These calculated values have been blurred a little, so none is exact

Q: What does approximate HSE06 hybrid DFT give for F on O's site next to Nb on Hf's site in monoclinic HfO2 (space group P21/c) (remark: some electrons of F_O–Nb_Hf(-3) may be the host's own)?
A: The (3−/0) CTL above the VBM is 5.23 eV.

Q: What does approximate HSE06 hybrid DFT give for Hf on Al's site next to Li on Al's site in wurtzite AlN (space group P63mc)?
A: The (−/0) CTL above the VBM is 1.52 eV.